Estimated by a model fitted to DFT

| crystal | symmetry | case | theory | remark | result |
|---|---|---|---|---|---|
| WSe2 | - | interstitial Bi atom [+1], bulk 2H | ML-estimated r2SCAN | - | hopping barrier for long-range diffusion 1.38 eV |
| monoclinic HfO2 | P21/c | single Ni interstitial and the F_O substitutional defect side by side | estimated HSE06 | shallow levels aren't counted | transition level above valence band (+3/+2) 1.97 eV |
| 4H-SiC | - | complex of a single O interstitial and substitutional Al on the C site at nearest-neighbour separation | ML-HSE06 | - | binding energy of the complex formed via Al_C(+1) + O_i(0) → Al_C–O_i(+1) 2.08 eV |
| zinc-blende GaAs | - | Sn at a site normally held by Ga as a nearest neighbour of one O atom in an interstitial position | surrogate HSE06 | - | binding energy in the neutral charge state 0 eV |
| alpha-Al2O3 | R-3c | lithium replacing an aluminum atom paired with a zirconium atom occupying an aluminum site | ML-estimated HSE06 | shallow levels aren't counted | transition level below conduction band (+1/0) 7.26 eV |
| ZB InP | - | nearest-neighbor pair of an extra, interstitial manganese atom and substitutional silicon on the indium sublattice | ML-estimated HSE06 | - | binding energy (positive if they attract) (Si_In(+1) + Mn_i(+1) → Si_In–Mn_i(+2)) -0.17 eV |
| HfSiO4 | I41/amd | 1NN complex of P on the Si sublattice with the F_O substitutional defect | surrogate HSE06 | - | fixed-charge binding energy (q = 0) 1.82 eV |
| cubic diamond (C) | - | Mg-on-C substitution with the N interstitial as its nearest neighbour | estimated HSE06 | - | fixed-charge binding energy for Mg_C(0) + N_i(+1) → Mg_C–N_i(+1) 4.59 eV |
| crystalline InGaZnO4, with Ga and Zn ordered in rows | - | nearest-neighbor pair of a vacant Ga site and a vacancy on the Ga site | ML-predicted HSE06 | - | binding energy for v_Ga(-2) + v_Ga(0) → v_Ga–v_Ga(-2) 1.1 eV |
| monoclinic ZrO2 | - | F_O-S_O pair | ML-predicted HSE06 | - | binding energy of the neutral pair 0.32 eV |
| silicon | - | interstitial Fe atom paired with Pd occupying one Si site at nearest-neighbour distance | ML-HSE06 | shallow levels aren't counted | thermodynamic +1/0 level above the valence band 0.46 eV |
| MoS2 | P63/mmc | Cl interstitial carrying total charge -1, bulk 2H | surrogate HSE06 | - | kinetic barrier to long-range diffusion 0.95 eV |
| diamond-cubic Ge | - | nearest-neighbour pair of Be at a site normally held by Ge and an interstitial O atom | ML-HSE06 | - | Fermi-level-dependent binding energy at the valence band's top 0.5 eV |
| GaN | - | mobile interstitial F with charge +1, wurtzite | ML-estimated HSE06 | - | hopping barrier for long-range diffusion 2.25 eV |
| β-Ga2O3 | - | B_Ga substitutional defect adjacent to the Mo_Ga substitutional defect | surrogate HSE06 | - | binding energy (positive if they attract) (between neutral defects) 0.17 eV |
| wurtzite ZnO | - | first-neighbour pair formed by the Sc-on-Zn substitution and the H interstitial | ML-predicted HSE06 | - | binding energy, neutral complex from neutral partners -0.38 eV |